{"compound": "amorphous As27Sb12Ge6Te40Se15", "method": "an ML model of a learned potential", "mass density (ρ) [g/cc]": 5.2}
{"compound": "amorphous Si85Y15 oxynitride with 9% N", "method": "an ML model of a learned potential", "mass density (ρ) [g/cc]": 2.7}
{"compound": "amorphous Si72Al20Ti8 oxide", "method": "an ML model of a learned potential", "mass density (ρ) [g/cc]": 2.3}
{"compound": "a-Ge0.68Sc0.18Ta0.14O1.98", "method": "an ML model of a learned potential", "mass density (ρ) [g/cc]": 4.1}
{"compound": "a-Ge44Si19Te37", "method": "an ML model of a learned potential", "mass density (ρ) [g/cc]": 4.8}
{"compound": "amorphous As37S15Te41Se7", "method": "an ML model of a learned potential", "mass density (ρ) [g/cc]": 4.8}
{"compound": "a-Sc0.74La0.21Si0.05O1.525", "method": "an ML model of a learned potential", "mass density (ρ) [g/cc]": 4.4}
{"compound": "amorphous Si12Ga9Ge7Te67Se5", "method": "an ML model of a learned potential", "mass density (ρ) [g/cc]": 4.9}
{"compound": "amorphous Si55Y32Al7Ti6 oxide", "method": "an ML model of a learned potential", "mass density (ρ) [g/cc]": 3.3}
{"compound": "amorphous Al56Y31Si13 oxide", "method": "an ML model of a learned potential", "mass density (ρ) [g/cc]": 3.6}
{"compound": "a-SiYAlOxNy (Si:Y:Al = 61:27:12, O:N = 73:27)", "method": "an ML model of a learned potential", "mass density (ρ) [g/cc]": 3.4}
{"compound": "a-MgSiOxNy (Mg:Si = 52:48, O:N = 79:21)", "method": "an ML model of a learned potential", "mass density (ρ) [g/cc]": 2.8}
{"compound": "a-TaSiLaOxNy (Ta:Si:La = 63:25:12, O:N = 88:12)", "method": "an ML model of a learned potential", "mass density (ρ) [g/cc]": 6.0}
{"compound": "a-Ga7Ge7Sb12Se74", "method": "an ML model of a learned potential", "mass density (ρ) [g/cc]": 4.6}
{"compound": "a-Si0.49Al0.32Y0.19O1.745", "method": "an ML model of a learned potential", "mass density (ρ) [g/cc]": 3.0}
{"compound": "a-SiYOxNy (Si:Y = 70:30, O:N = 91:9)", "method": "an ML model of a learned potential", "mass density (ρ) [g/cc]": 3.2}